Estimated by a model fitted to DFT

| Crystal | Theory | Remark | Work of separation [J/m2] |
|---|---|---|---|
| hexagonal Cr2AlC(0001) on top of tetragonal InGaAs2(100) [zincblende (110)] | ML-predicted r2SCAN+rVV10 | this method failed a lab check: work of separation | 2.93 |
| I4/mmm ZrH2(101) on P63/mmc Sr(0001) | ML-predicted r2SCAN+rVV10 | - | 1.19 |
| fcc Pt(100) on top of CsCl-type NdZn(110) | ML-predicted r2SCAN+rVV10 | - | 4.49 |
| cubic TiW(110) [bcc (110)] on top of cubic HfN(100) | ML-predicted r2SCAN+rVV10 | - | 2.86 |
| tetragonal TaO2(110) on top of tetragonal RbAgO(110) | ML-predicted r2SCAN+rVV10 | this method failed a lab check: work of separation | 0.67 |
| zinc-blende BeTe(110) on top of triclinic Te3SeO8(001) | ML-predicted r2SCAN+rVV10 | - | 0.35 |
| orthorhombic SrZrO3(001) on top of cubic CsHgF3(110) | ML-predicted r2SCAN+rVV10 | - | 1.58 |
| trigonal IrGe4(10-10) on top of tetragonal NbAs(101) | ML-predicted r2SCAN+rVV10 | - | 2.32 |
| orthorhombic Ni2Ge(101) on top of orthorhombic Li2PdO2(001) | ML-predicted r2SCAN+rVV10 | this method failed a lab check: work of separation | 0.98 |
| CuAu(101)/N-ended Ti3AlN(001) (antiperovskite type) | ML-predicted r2SCAN+rVV10 | this method has passed no lab check, and failed one on pairs that react | 2.47 |
| hexagonal ScAl3C3(0001) on top of hexagonal MoSe2(0001) | ML-predicted r2SCAN+rVV10 | - | 1.25 |
| tetragonal NbTe4(110) on top of hexagonal Ru(0001) | ML-predicted r2SCAN+rVV10 | - | 1.96 |
| Pm-3m HoHg(111) on P6/mmm NbB2(10-11) | ML-predicted r2SCAN+rVV10 | - | 2.62 |
| tetragonal Zr3Te(101) on top of rhombohedral MgPSe3(0001) | ML-predicted r2SCAN+rVV10 | this method failed a lab check: work of separation | 1.68 |
| In(101)/Mo2N(001) (anti-anatase type) | ML-predicted r2SCAN+rVV10 | this method has passed no lab check, and failed one on pairs that react | 2.07 |
| delafossite PtCoO2(01-12) on top of rock-salt NdS(100) | ML-predicted r2SCAN+rVV10 | - | 2.34 |
| V(110)/SrSnO3(001) (orthorhombic perovskite type) | ML-predicted r2SCAN+rVV10 | this method failed a lab check: a work of adhesion's change between two substrates | 4.5 |
| P63/mmc Zr3Al3C5(0001) on I41/amd Mo2N(001) | ML-predicted r2SCAN+rVV10 | - | 3 |
| Na(110) on ZnGa2O4(001) (spinel structure) | ML-predicted r2SCAN+rVV10 | this method failed a lab check: a work of adhesion's change between two substrates | 1.26 |
| fcc Ni(111) on top of rock-salt KH(100) | ML-predicted r2SCAN+rVV10 | this method failed a lab check: work of separation | 0.79 |
| P63/mmc Ti2AlN(0001) on Fm-3m RbBr(100) | ML-predicted r2SCAN+rVV10 | this method failed a lab check: work of separation | 0.44 |
| cubic Ir(110) on top of D022 NbGa3(101) | ML-predicted r2SCAN+rVV10 | - | 4.7 |
| cubic HfN(100) on top of cubic BP(100) | ML-predicted r2SCAN+rVV10 | this method failed a lab check: work of separation | 3.03 |
| tetragonal NbTe4(111) on top of bcc V(100) | ML-predicted r2SCAN+rVV10 | - | 3.13 |